Machine-learning estimates, not calculations

wurtzite GaN in P63mc, As on N's site next to Mo on Ga's site / surrogate hybrid DFT (HSE06) / binding energy (positive if they attract) (As_N(0) + Mo_Ga(+1) → As_N–Mo_Ga(+1)) 0.53 eV
sapphire (Al$_2$O$_3$), Li substituting for Al complexed with Ca substituting for Al (LiAl–CaAl) / estimated hybrid DFT (HSE06) / binding energy (positive if they attract) (between neutral defects) 1.48 eV
cubic Y2O3 in Ia-3, Li on Y's site next to interstitial Li / estimated hybrid DFT (HSE06) / binding energy (positive if they attract) (between neutral defects) 5.22 eV
4H-SiC in P63mc, Al on Si's site next to N on C's site / ML-predicted hybrid DFT (HSE06) / binding energy (positive if they attract) (Al_Si(-1) + N_C(+1) → Al_Si–N_C(0)) 0.96 eV
rutile GeO$_2$, N in an interstitial position complexed with Sc substituting for Ge (N$_{\mathrm{i}}$–Sc$_{\mathrm{Ge}}$) / ML-estimated hybrid DFT (HSE06) / binding energy (positive if they attract) (Sc_Ge(-1) + N_i(-1) → Sc_Ge–N_i(-2)) -0.04 eV
Si, substitutional Zn complexed with substitutional Ag (ZnSi–AgSi) / ML-hybrid DFT (HSE06) / binding energy (positive if they attract) (Ag_Si(0) + Zn_Si(-1) → Ag_Si–Zn_Si(-1)) 1.69 eV
h-BN in P63/mmc, B on N's site next to P on N's site / ML-estimated hybrid DFT (HSE06) / binding energy (positive if they attract) (between neutral defects) 0.9 eV
zinc-blende InP in F-43m, Se on P's site next to interstitial F / surrogate hybrid DFT (HSE06) / binding energy (positive if they attract) (Se_P(+1) + F_i(-1) → Se_P–F_i(0)) 0.43 eV
ZnO, Mn in an interstitial position complexed with a Zn-on-O antisite defect (Mn$_{\mathrm{i}}$–Zn$_{\mathrm{O}}$) / ML-estimated hybrid DFT (HSE06) / binding energy (positive if they attract) (between neutral defects) 1.17 eV
quartz (SiO$_2$) in P3$_2$21, Na in an interstitial position complexed with As substituting for Si (Na$_{\mathrm{i}}$–As$_{\mathrm{Si}}$) / estimated hybrid DFT (HSE06) / binding energy (positive if they attract) (As_Si(0) + Na_i(+1) → As_Si–Na_i(+1)) 0.32 eV
ordered Hf$_{0.5}$Zr$_{0.5}$O$_2$ in Pc, vacancy on the Hf sublattice complexed with Ge substituting for Zr (VHf–GeZr), an ordered alloy / surrogate hybrid DFT (HSE06) / binding energy (positive if they attract) (between neutral defects) 0.6 eV
monoclinic Ga$_2$O$_3$, vanadium in an interstitial position complexed with Cd substituting for Ga / ML-predicted hybrid DFT (HSE06) / binding energy (positive if they attract) (Cd_Ga(-1) + vanadium_i(+3) → Cd_Ga–vanadium_i(+2)) 1.56 eV
alpha-SnO in P4/nmm, Ga on Sn's site next to Hf on Sn's site / estimated hybrid DFT (HSE06) / binding energy (positive if they attract) (Ga_Sn(+1) + Hf_Sn(0) → Ga_Sn–Hf_Sn(+1)) 0.03 eV
Ge, F in an interstitial position complexed with substitutional B (F$_{\mathrm{i}}$–B$_{\mathrm{Ge}}$) / estimated hybrid DFT (HSE06) / binding energy (positive if they attract) (B_Ge(-1) + F_i(+1) → B_Ge–F_i(0)) 0.72 eV
cuprite (Cu$_2$O), Mg substituting for Cu complexed with Ca substituting for Cu (MgCu–CaCu) / estimated hybrid DFT (HSE06) / binding energy (positive if they attract) (Fermi level at the valence band's top) -0.12 eV
m-ZrO$_2$, Fe in an interstitial position complexed with Mg substituting for Zr (Fe$_{\mathrm{i}}$–Mg$_{\mathrm{Zr}}$) / ML-predicted hybrid DFT (HSE06) / binding energy (positive if they attract) (between neutral defects) 4.96 eV